## tetragonal Ba2 S9 Ta5 (P4/mmm, no. 123), (101) surface plane
ML-PBEsol results
γ_surf: 1.0 J/m²

## Zr2Rh3Zn (P-3m1), (01-13) surface
ML-r2SCAN results
γ_surf: 1.7 J/m²

## hexagonal Li6 Pb1 S4 (P6_3mc, no. 186), (10-10) surface plane
ML-r2SCAN results
γ_surf: 0.4 J/m²

## CoPd3S (R-3c), (0001) surface
ML-r2SCAN results
γ_surf: 0.9 J/m²

## triclinic Cl1 I9 Rb3 Si2 (P-1, no. 2), (11-3) surface plane
ML-r2SCAN+rVV10 results
γ_surf: 0.1 J/m²

## tetragonal Rh1 Tc1 V6 (I4/mmm, no. 139), (314) surface plane
ML-r2SCAN results
γ_surf: 3.3 J/m²

## LiDy2Co2 (Immm), (123) surface
ML-r2SCAN results
γ_surf: 1.1 J/m²

## cubic In1 Se8 Ti4 (F-43m, no. 216), (110) surface plane
ML-r2SCAN results
γ_surf: 0.4 J/m²

## tetragonal Hf8 N12 Nb3 Pt4 Y9 (P-4m2, no. 115), (201) surface plane
ML-r2SCAN results
γ_surf: 1.8 J/m²

## cubic ordered Rb0.5Li0.5Cl (P2_13, no. 198), (100) surface plane
ML-r2SCAN results
γ_surf: 0.2 J/m²

## tetragonal Fe2 Ni3 (I4/mmm, no. 139), (100) surface plane
ML-r2SCAN results
γ_surf: 2.6 J/m²

## rhombohedral Ga1 Hg7 Mg6 Se7 Te7 (R3, no. 146), (10-11) surface plane
ML-r2SCAN results
γ_surf: 0.3 J/m²

## hexagonal As3 Be2 Na1 Sr2 (P6_3/mmc, no. 194), (0001) surface plane
ML-r2SCAN+rVV10 results
γ_surf: 0.7 J/m²

## tetragonal Cu3 P2 Ti1 (I4mm, no. 107), (112) surface plane
ML-r2SCAN results
γ_surf: 0.9 J/m²

## hexagonal Cr1 Sn1 (P6_3/mmc, no. 194), (11-20) surface plane
ML-r2SCAN results
γ_surf: 1.1 J/m²

## Ti2MoAu2 (Cmmm), (010) surface
ML-r2SCAN results
γ_surf: 1.4 J/m²

## tetragonal Al1 Ta1 Zr1 (P4/nmm, no. 129), (001) surface plane
ML-r2SCAN results
γ_surf: 1.7 J/m²

## orthorhombic Co1 N1 V1 (Pnma, no. 62), (011) surface plane
ML-r2SCAN results
γ_surf: 2.2 J/m²

## orthorhombic Nd1 Zn4 (Cmcm, no. 63), (112) surface plane
ML-r2SCAN results
γ_surf: 1.2 J/m²

## trigonal Al3 Fe2 N1 (P-3m1, no. 164), (10-13) surface plane
ML-r2SCAN results
γ_surf: 1.5 J/m²

## tetragonal Ge1 Hf1 O6 Sr2 (I4/m, no. 87), (310) surface plane
ML-r2SCAN results
γ_surf: 1.4 J/m²

## triclinic Ca13 Ga2 (P-1, no. 2), (-211) surface plane
ML-r2SCAN results
γ_surf: 0.5 J/m²

## cubic Dy3 O1 Tl1 (Pm-3m, no. 221), (210) surface plane
ML-r2SCAN+rVV10 results
γ_surf: 1.4 J/m²

## CdZnSe4 (P21/c), (001) surface
ML-r2SCAN results
γ_surf: 0.3 J/m²

## HfPtGe2 (Cmcm), (001) surface
ML-r2SCAN results
γ_surf: 1.0 J/m²

## orthorhombic Mo1 Ni6 Sb1 (Pmm2, no. 25), (110) surface plane
ML-r2SCAN results
γ_surf: 1.8 J/m²

## rhombohedral B2 Ba3 O6 (R-3c, no. 167), (01-12) surface plane
ML-r2SCAN+rVV10 results
γ_surf: 0.8 J/m²

## monoclinic Cs2 Nb2 O7 Sr1 (C2/m, no. 12), (010) surface plane
ML-r2SCAN results
γ_surf: 0.2 J/m²

## tetragonal Au2 Mn1 Sc1 (I4/mmm, no. 139), (100) surface plane
ML-r2SCAN results
γ_surf: 1.3 J/m²

## orthorhombic Cu1 Rb1 S3 Zr1 (Cmcm, no. 63), (010) surface plane
ML-r2SCAN results
γ_surf: 0.3 J/m²

## hexagonal Co1 Dy6 Te2 (P-62m, no. 189), (10-10) surface plane
ML-r2SCAN+rVV10 results
γ_surf: 0.9 J/m²

## monoclinic Hf4 Mn1 S4 (Cm, no. 8), (30-2) surface plane
ML-r2SCAN+rVV10 results
γ_surf: 1.2 J/m²